Estimates, from a fitted model

Each compound, then its ML-estimated φ [eV]
TlBi$_{0.1}$Sb$_{0.9}$Te$_2$ = 4.75
CH$_6$NGeBr$_3$ = 4.78
CLa = 2.48
Ba$_{0.2}$La$_{0.8}$B$_6$ = 2.48
Rh2Si = 4.68
Co$_{0.95}$Pd$_{0.05}$ (P6$_3$/mmc) = 4.80
La$_{2.77}$Sr$_{0.23}$Mn$_2$O$_7$ = 3.67
TaGa$_6$ = 4.37